{"formula": "Mg4AgBi3", "sg": "P4/mmm", "xc": "ML-r2SCAN", "R at λ = 550 nm [%]": 60}
{"formula": "cubic CaCoH6Rb", "sg": "F-43m, No. 216", "xc": "ML-r²SCAN shifted to the HSE06 gap", "Abbe number": 33}
{"formula": "trigonal Hf3N4S2Zr", "sg": "P-3m1, No. 164", "case": "at 300 kelvin", "xc": "ML-r2SCAN", "phonon thermal conductivity for a grain size of 100 nm [W/mK]": 8}
{"formula": "triclinic Fe4Li8Zr", "sg": "P-1, No. 2", "xc": "ML-r2SCAN", "smallest principal plasma frequency [eV]": 1.7}
{"formula": "orthorhombic Se5Y2Zr", "sg": "Pnma, No. 62", "xc": "ML-r2SCAN", "c-axis electron effective mass [m0]": 1.0}
{"formula": "orthorhombic LiSeTeY", "sg": "Cmm2, No. 35", "xc": "ML-r²SCAN+rVV10", "lattice vibrational free energy at 298 K [meV atom⁻¹]": -30}
{"formula": "Ca2La14Y8Ag7Ge", "sg": "P4mm", "xc": "ML-r2SCAN", "mean sound velocity vm [km s⁻¹]": 2.1}
{"formula": "orthorhombic Ag9Al8Bi3La12", "sg": "Pmmm, No. 47", "xc": "ML-r2SCAN", "resistivity × MFP, worst axis [×10⁻¹⁶ Ω m²]": 84}
{"formula": "monoclinic As4FeO12", "sg": "C2/c, No. 15", "xc": "ML-r²SCAN+U", "spacing between the uppermost valence band and the next one of like spin [eV]": 0.01}
{"formula": "orthorhombic silver(I) oxide (Ag2O)", "sg": "Pnma, No. 62", "xc": "ML-r2SCAN", "lattice vibrational free energy at 298 K [meV atom⁻¹]": -29}
{"formula": "triclinic Ca2Cl8K3", "sg": "P-1, No. 2", "xc": "ML-r²SCAN+rVV10 shifted to the HSE06 gap", "n(589 nm)": 1.6}
{"formula": "orthorhombic CrInMgS4", "sg": "Imma, No. 74", "case": "strontium-on-magnesium substitution", "xc": "ML-r²SCAN+rVV10 with HSE06 band edges", "remark": "further charges may be stable", "(+1/0) defect level below the bottom of the conduction band [eV]": 2.3}
{"formula": "monoclinic CGa2Ge4LaNi2Y6", "sg": "Cm, No. 8", "xc": "ML-r2SCAN", "θ_Debye [K]": 349}
{"formula": "Cu2Ni2SnMoO8", "sg": "P4122", "case": "at 300 K", "xc": "ML-r2SCAN", "heat-capacity-weighted anharmonic phonon linewidth as a percentage of frequency": 4.9}
{"formula": "monoclinic MnPd4Sn", "sg": "C2/m, No. 12", "xc": "ML-r2SCAN", "logarithmic derivative of the magnetic moment with respect to volume": 0.3}
{"formula": "amorphous Hf0.44Ti0.31Nb0.25O2.125", "xc": "ML-r²SCAN with HSE06's shift", "remark": "a learned potential made the glass; this method failed a lab check", "n at 633 nm": 2.22}